Machine-learning estimates, not calculations

compound, functional, remark, ideal work of separation [J/m^2]
Pm-3m ThRh3(100) on Pm-3m Pd3Sn(111), estimated r2SCAN+rVV10, -, 3.38
FeNi(101) [P4/mmm]/CuAlS2(101) [I-42d], estimated r2SCAN+rVV10, this method failed a lab check: work of separation, 1.66
Pm-3m HfRu(100) on Cmmm Nb5B6(010), estimated r2SCAN+rVV10, -, 6.81
Pm-3m YbIn(111) on Pm-3m PrHg(111), estimated r2SCAN+rVV10, -, 2.49
P63/mmc Er(10-10) on Pm-3m NbRh3(100), estimated r2SCAN+rVV10, -, 4.39
Ta5B6(111) [Cmmm]/Ga(111) [Cmce], estimated r2SCAN+rVV10, -, 2.93
As(0001) [R-3m]/NiSi(011) [Pnma], estimated r2SCAN+rVV10, -, 1.07
In2Si2O7(010) [C2/m]/SnO2(100) [P4_2/mnm], estimated r2SCAN+rVV10, -, 0.95
Pt3Ge(101) [I4/mcm]/Re(10-11) [P6_3/mmc], estimated r2SCAN+rVV10, -, 5.13
HoHg(100) [Pm-3m]/BiVO4(010) [C2/c], estimated r2SCAN+rVV10, this method failed a lab check: work of separation, 3.57
Ta(110) [Im-3m]/LaCd(100) [Pm-3m], estimated r2SCAN+rVV10, -, 2.51
V(110)/BeAl2O4(101), estimated r2SCAN+rVV10, this method failed a lab check: a work of adhesion's change between two substrates, 2.18
TiSi2(010) [Fddd]/BaPdS2(010) [Cmcm], estimated r2SCAN+rVV10, this method failed a lab check: work of separation, 1.33
P4/nmm ThOTe(001) on I4/mmm PbF4(001), estimated r2SCAN+rVV10, -, 1.58
Fm-3m YH2(111) on F-43m GaN(111)B, estimated r2SCAN+rVV10, this method failed a lab check: work of separation, 2.88
P63/mmc Ta2GaC(0001) on Cmmm Nb5B6(010), estimated r2SCAN+rVV10, -, 4.87